Estimates, from a fitted model

# ML-estimated lattice thermal conductivity [W/m·K]; ML-estimated enthalpy of formation from the elements [eV/atom]; ML-estimated shear modulus [GPa]; ML-estimated Debye temperature θ_D [K]
GeBi3FeTe7 | 0.68 -0.18 20 163
Ba7Al0.75B3.25S13 | 0.57 -1.8 19 232
Co1.95Ni1.05Si | 9.1 -0.37 78 451
Gd2K2As2O9 | 1.65 -2.6 34 356
FeTeAs2 | 4.53 -0.21 47 280
TmAg2.82In0.18Si2 | 1.96 -0.32 43 280
SnNiP2 | 7.5 -0.28 53 351
GeSb2S4 | 0.95 -0.31 17 223
Ag5Al2SbS7 | 0.354 -0.56 14 201
NaCaSb | 1.66 -0.9 23 267
Pt0.97Rh0.03P2 | 43.4 -0.76 130 472
Ge0.26Sb2Te0.74Ru | 1.58 -0.29 47 255
CdTl2GeS4 | 0.62 -0.52 12 166
CdAg4Ge1.94Si0.06S7 | 0.398 -0.39 16 216
Eu0.36Sr0.64Pd3P | 1.68 -0.9 42 221
Rb2Te4ZnGe | 0.60 -0.70 9 146
InNi0.714Bi2.04Pt0.126 | 0.90 -0.11 21 154
ZnGeSb2 | 7.3 -0.08 29 259
CsP2 | 0.72 -0.54 7.2 158
Bi2SeI | 0.72 -0.30 12 129
Be2ZnP2 | 9.1 -0.44 61 550
Ce0.2275Fe4Ge0.6825O11.97 | 3.87 -1.4 40 439
SrBe0.6Fe1.4As2 | 4.15 -0.67 37 284
Ta1.17Fe0.83P | 11.9 -0.76 130 400